Machine-learning estimates, not calculations

Fddd TiSi2(010) on Pbcn FeAl3Si2(110); ML-estimated r2SCAN+rVV10; work of separation W_sep: 2.7 J/m2
cubic iron disulfide (100)/orthorhombic cadmium diphosphide (100); ML-estimated r2SCAN+rVV10; work of separation W_sep: 1 J/m2
Os(0001) on Ti2N(101) (anti-rutile structure); ML-estimated r2SCAN+rVV10 (remark: this method has passed no lab check, and failed one on pairs that react); work of separation W_sep: 4 J/m2
I4/m Ta4N5(100) on I41/amd HfSiO4(101); ML-estimated r2SCAN+rVV10 (remark: this method failed a lab check: work of separation); work of separation W_sep: 1.8 J/m2
P6/mmm YGa2(0001) on P63/mmc LaSeF(10-12); ML-estimated r2SCAN+rVV10 (remark: this method failed a lab check: work of separation); work of separation W_sep: 1.6 J/m2
hexagonal tantalum digermanide (10-11)/cubic copper(110); ML-estimated r2SCAN+rVV10; work of separation W_sep: 3 J/m2
orthorhombic GaO2H(100)/tetragonal OsAl2(001); ML-estimated r2SCAN+rVV10; work of separation W_sep: 1.8 J/m2
cubic YRh2(100)/tetragonal TiGa3(112); ML-estimated r2SCAN+rVV10; work of separation W_sep: 3.5 J/m2